README: all listed values are machine-learned estimates of what the stated method would give and should not be cited as calculations or measurements. Some random noise has been added.

The surrogate r2SCAN functional places the relaxed work of separation (cost per unit area of detaching the film, with the impurity on the more favourable face) for a layer of Nb(110) on a substrate of MoO$_2$(010) (tugarinovite type) with an amount of P equivalent to 1/3 ML sandwiched between them (remark: not checked against measurements) at 2.45 J/m^2.
Going by surrogate r2SCAN, the film-substrate work of separation (including relaxation, with the impurity remaining on the surface where it is more stable) for a film of Tl(0001) on MoB$_2$(01$\bar{1}$2) (rhombohedral MoB$_2$ type) with an amount of S equivalent to 1.42 ML at the interface (remark: not checked against measurements) should be about 0.64 J/m^2.
The value we adopt for the surrogate r2SCAN impurity-modified work of separation of the Pt(111)/GeO$_2$(110) (rutile structure) stack with H at an areal density of 9.8 nm^-2 between the layers (remark: not checked against measurements) is about 0.3 J/m^2.
The surrogate r2SCAN+rVV10 value of the relaxed film-substrate work of separation for Nb(110)/Ti-terminated Ti$_2$AlN(0001) (211 MAX type) with a sheet density of 1.3e15 B atoms per cm² between film and substrate (remark: this method has passed no lab check, and failed one on pairs that react) is about 6.0 J/m^2.
